Estimated by a model fitted to DFT

According to ML-HSE06, the As_O-N_i pair in Hf0.5Zr0.5O2 in hafnia's polar orthorhombic form, with Hf and Zr in alternate (001) planes has an energy gain upon As_O(+5) + N_i(+1) → As_O–N_i(+6) of 0.76 eV.
According to ML-predicted HSE06, In on Al's site next to P on O's site in theta-Al2O3 in C2/m has a pair binding energy for a Fermi level at mid-gap of 0.35 eV.
According to ML-estimated HSE06, an O atom at an interstitial site beside interstitial Ni in bixbyite In2O3 in Ia-3 has a binding energy of the neutral pair of 1.63 eV.
According to estimated HSE06, Sb occupying one Ti site and one C atom in place of a host Ti atom side by side in tetragonal SrTiO3 has an energy gain upon C_Ti(0) + Sb_Ti(0) → C_Ti–Sb_Ti(0) of 0.14 eV.
At the ML-predicted HSE06 level, As at a Si site next to interstitial Be in silicon shows a binding energy associated with As_Si(+1) + Be_i(0) → As_Si–Be_i(+1) of 0.29 eV.
At the ML-predicted HSE06 level, a Ni atom occupying a Ga site paired with Ti replacing a Ga atom in β-Ga2O3 shows a binding energy when E_F lies at the conduction band's bottom of 0.03 eV.
At the surrogate HSE06 level, arsenic on the indium site paired with phosphorus at an indium site in zinc-blende InP shows a stabilization energy of the pair in As_In(0) + P_In(+2) → As_In–P_In(+2) of 0.53 eV.
According to ML-predicted HSE06, B on Si's site next to Sr on Si's site in beta-Si3N4 in P63/m has a binding energy (positive if they attract) (Fermi level at the valence band's top) of 1.64 eV.
At the estimated HSE06 level, a complex of a Si_Hf substitution and a Te atom occupying an O site in m-HfO2 shows a pair binding energy (Si_Hf(0) + Te_O(+2) → Si_Hf–Te_O(+2)) of 2.51 eV.
At the surrogate HSE06 level, the Cl_N-Na_Ga pair in wurtzite GaN shows an energy gain upon Cl_N(+2) + Na_Ga(-2) → Cl_N–Na_Ga(0) of 2.51 eV.
According to estimated HSE06, a complex of lithium on the zinc site and tantalum on the indium site in crystalline InGaZnO4, with Ga and Zn ordered in rows has a binding energy with pair and constituents neutral of 3.13 eV.
According to ML-HSE06, Te on the As sublattice and Mg on the In sublattice on neighbouring sites in CuAu-type InGaAs2 (an ordered alloy) has a charge-neutral pair binding energy of 1.05 eV.
At the surrogate HSE06 level, an extra H atom between lattice sites paired with the C interstitial at nearest-neighbour distance in rhombohedral LaAlO3 shows a binding energy of the pair in charge state -1 of 1.77 eV.
According to ML-HSE06, Y on Si's site next to interstitial F in sinoite (Si2N2O) has a pair binding energy (Y_Si(0) + F_i(-1) → Y_Si–F_i(-1)) of 1.43 eV.
At the estimated HSE06 level, a nearest-neighbor pair of an extra, interstitial N atom and Cd substituting for Al in wurtzite AlN shows a binding energy when E_F lies at mid-gap of 0.23 eV.
According to ML-HSE, Sr on C's site next to vanadium (V, which isn't a vacancy) on C's site in 4H-SiC in P63mc has a binding energy (positive if they attract) (Fermi level at the valence band's top) of -0.45 eV.
At the ML-HSE06 level, indium replacing a tin atom paired with magnesium on the tin site in litharge-type SnO shows a binding energy with pair and constituents neutral of 0.08 eV.
At the ML-HSE06 level, the Lu_Mg-C_i complex in rock-salt MgO shows a fixed-charge binding energy (q = +3) of -0.82 eV.
At the surrogate HSE06 level, a vacant Si site beside an Al_Ge substitution in zinc-blende SiGe (an ordered alloy) shows a binding energy of the pair in charge state -1 of 0.74 eV.
At the ML-predicted HSE06 level, the As-on-Si substitution next to an extra Li atom between lattice sites in α-quartz SiO2 shows a complex binding energy with E_F at the conduction band's bottom of 0.74 eV.
At the surrogate HSE06 level, the Cl_O-V_O pair in bixbyite Y2O3 shows a E_B (neutral) of 0.32 eV.
At the ML-predicted HSE06 level, Nb on Mo's site next to Ti on Mo's site in bulk 2H-MoS2 shows a Fermi-level-dependent binding energy at the conduction band's bottom of -1.02 eV.
According to ML-estimated HSE06, a nearest-neighbor pair of a missing oxygen atom and substitutional chlorine on the oxygen sublattice in rutile SnO2 has a binding energy (Fermi level at mid-gap) of -0.37 eV.
At the ML-HSE06 level, a complex of Nb on the Ti sublattice and substitutional Li on the Ti site at nearest-neighbour separation in anatase TiO2 shows a binding energy (positive if they attract) (Li_Ti(-1) + Nb_Ti(+1) → Li_Ti–Nb_Ti(0)) of 0.22 eV.